The following values are all machine-learning estimates of the named functional's results, rather than calculations or measurements. Some random noise has been added.

System: a complex of a single Sn atom replacing Ga and a single P atom replacing Sb at nearest-neighbour separation in zinc-blende GaSb (remark: all defects neutral); functional: surrogate HSE06; pair binding energy: about 0.4 eV.
The value we adopt for the surrogate r2SCAN+rVV10 relaxed separation energy per unit area of the Rh(001)/rhombohedral trifluoride-type AlF3(10-10) interface after the addition of Cl at an areal density of 12.5 nm^-2 (remark: this method failed a lab check: a work of adhesion's change between two substrates) is 0.26 J/m2.
The short answer is that the surrogate r2SCAN relaxed separation energy per unit area for V(110) bonded to Zr-ended 211 MAX-type Zr2SnC(0001) with 1.0e15 H atoms per square centimetre in between (remark: not checked against measurements) is about 2.71 J/m².
Evaluating the total association energy (energy released when the vacancy and all dopants come together, all species neutral) for the BGe2V cluster in silicon with surrogate HSE06 gives 1.42 eV.
The table lists the surrogate HSE06 attachment energy (one extra neutral interstitial joining a neutral cluster, positive if bound) for a vacant site bordered by four S in substitutional positions in germanium after capturing an extra B atom between lattice sites as about 3.61 eV.
The surrogate HSE06 data give the defect-pair binding energy (all species neutral, positive for attraction) for the Re_Si substitutional defect as a nearest neighbour of substitutional Re in Si as about 1.7 eV.
Surrogate HSE06 binding energy of the added interstitial for the complex formed when a single F interstitial joins a vacant site bordered by two Al in substitutional positions in germanium (remark: all defects neutral): about 3.4 eV.
For the Re(0001)-on-TiC(110) (rock salt structure) interface carrying 5.3e14 S atoms per square centimetre (remark: this method has passed no lab check, and failed one on pairs that react), we find the surrogate r2SCAN+rVV10 relaxed work of separation (impurity left on the energetically preferred surface) to be 2.5 J/m2.
Going by surrogate HSE06, the attachment energy (one extra neutral interstitial joining a neutral cluster, positive if bound) for the Pt interstitial bound to a cluster of one In substituted next to a vacancy in Ge should be 3.3 eV.
At the surrogate HSE06 level, the binding energy (separated minus paired, all defects neutral) for Se occupying one S site in the first coordination shell of a single Cl interstitial in bulk 2H-MoS2 is about 0.2 eV.
Q: What is the surrogate HSE06 binding energy (energy released when two neutral defects form a neutral pair) for the Ca_Ge substitutional defect and the Nb_i defect side by side in SiGe (F-43m)? A: about 2.5 eV.
With surrogate HSE06, the neutral binding energy (referenced to the two isolated neutral defects, positive if pairing is favoured) for the 1NN complex of Pd at a site normally held by La with a single O interstitial in La2O3 is -0.3 eV.
Checked the surrogate r2SCAN segregation energy (final minus initial energy as the dopant leaves the semiconductor interior for the best interface site) for the Al interstitial sitting between the Mg2La (relaxed from COD 2206344) film and the Si(111) surface (remark: an idealized interface) and got -3.0 eV.
Q: What is the surrogate HSE06 defect-pair binding energy (all species neutral, positive for attraction) for a vacancy on the Te sublattice and substitutional P on the Mo site side by side in monolayer MoTe2? A: about 1.9 eV.
For the vanadium interstitial bound to a monovacancy with four Ge substituted in its first shell in silicon (remark: all defects neutral), the interstitial trapping energy at the surrogate HSE06 level of theory is about 2.68 eV.
The surrogate r2SCAN prediction for the segregation energy (dopant energy at the best interface site minus that inside the semiconductor) of interstitial Fe in the interfacial region of HfZn2/Si(001) (remark: an idealized interface) is -2.5 eV.
The entry for Mo(110) on Mo2C(101) (ζ-Fe2N structure) with an amount of Cl equivalent to 0.92 ML trapped beneath the film (remark: not checked against measurements) records the surrogate r2SCAN impurity-modified work of separation as 1.93 J/m2.
What does surrogate r2SCAN give for the work of separation (relaxed, with the impurity staying on whichever surface gives the lower energy) of an interface holding 3/4 ML of Mn between Ru(0001) and rhombohedral perovskite-type LaAlO3(10-14) (remark: not checked against measurements)? about 1.88 J/m2.
